Learned estimates of DFT results for real and hypothetical materials:

We ran ML-r²SCAN+rVV10 on the monolayer ZrS3/In (101) interface and found that its unrelaxed work of separation is 0.4 J/m².
We ran ML-r²SCAN+rVV10 on the monolayer GeS/Ni (111) interface and found that its unrelaxed work of separation is 2.1 J/m².
When the monolayer MoSi2N4/TiS2 interface is calculated with ML-r²SCAN+rVV10, the unrelaxed work of separation is 0.3 J/m².
We ran ML-r²SCAN+rVV10 on monolayer SnSe on PdTe2 and found that its unrelaxed work of separation is 0.4 J/m².